Within ML-r2SCAN+rVV10, the Pt$_{3}$Sn (111)/SrMoO$_{4}$ (001) (scheelite type) interface (remark: this method failed a lab check) is found to have an ideal work of separation (W$_{sep}$) of 0.6 J/m2.

The (312) facet of monoclinic Ba2 Ge2 Pd1 [#12] was studied in ML-r²SCAN, where its work function equals 2.5 eV.

Within ML-r2SCAN+rVV10, glassy SiAlON (27.8 at.% Si, 11.9 at.% Al, 33.7 at.% O and 26.5 at.% N) (remark: a learned potential made the glass) is found to have a density ρ of 2.8 g/cm^3.

SiW in contact with Al$_{2}$O$_{3}$ was studied in ML-r²SCAN (remark: a learned potential made the glass), where its work of separation with slabs frozen at the interface geometry equals 1.2 J/m2.